{"formula": "Pd(111) on Al2SiO5(001) (andalusite structure)", "xc": "ML-r²SCAN+rVV10 with HSE06 band edges", "n-type Schottky barrier height [eV]": 4.2}
{"formula": "Fe(110) on YAlO3(100) (orthorhombic perovskite structure)", "xc": "ML-r²SCAN+rVV10 with HSE06 band edges", "n-type Schottky barrier height [eV]": 3.0}
{"formula": "Mo(110) on wurtzite-structured AlN(112̄0)", "xc": "ML-r²SCAN+rVV10 with HSE06 band edges", "n-type Schottky barrier height [eV]": 2.7}
{"formula": "Pd(001) on monazite-structured LaPO₄(001)", "xc": "ML-r²SCAN+rVV10 with HSE06 band edges", "n-type Schottky barrier height [eV]": 3.9}
{"formula": "Ir(111) on B-type pentoxide-structured Ta₂O₅(100)", "xc": "ML-r²SCAN+rVV10 with HSE06 band edges", "n-type Schottky barrier height [eV]": 1.3}
{"formula": "Na(110) on Nb2O5(111) (B-type pentoxide structure)", "xc": "ML-r²SCAN+rVV10 with HSE06 band edges", "n-type Schottky barrier height [eV]": 0.2}
{"formula": "Pb(001) on Hf-terminated orthorhombic perovskite-structured SrHfO₃(101)", "xc": "ML-r²SCAN+rVV10 with HSE06 band edges", "n-type Schottky barrier height [eV]": 2.6}
{"formula": "Pd(001) on NaCl(001) (rock salt structure)", "xc": "ML-r²SCAN+rVV10 with HSE06 band edges", "n-type Schottky barrier height [eV]": 2.9}
{"formula": "NiAl(110) on KCl(001) (rock salt structure)", "xc": "ML-r²SCAN+rVV10 with HSE06 band edges", "n-type Schottky barrier height [eV]": 3.6}
{"formula": "Pd(001) on rutile-structured SnO₂(110)", "xc": "ML-r²SCAN+rVV10 with HSE06 band edges", "n-type Schottky barrier height [eV]": 0.2}
{"formula": "TiN(001) on YVO4(110) (zircon structure)", "xc": "ML-r²SCAN+rVV10 with HSE06 band edges", "n-type Schottky barrier height [eV]": 0.2}
{"formula": "Bi(0001) on Sr-terminated orthorhombic perovskite-structured SrHfO₃(010)", "xc": "ML-r²SCAN+rVV10 with HSE06 band edges", "n-type Schottky barrier height [eV]": 3.6}